Surrogate-model predictions for known or invented materials (not first-principles results).

ML-HSE06 hybrid DFT run on La3Ta4Te3PO23 (P-1, #2) finished: static k value = 20.0
ML-r2SCAN meta-GGA run on CaHgTi2O6 (Pmn21) (remark: without LO-TO splitting) finished: highest-frequency Γ mode without LO–TO splitting = 806 1/cm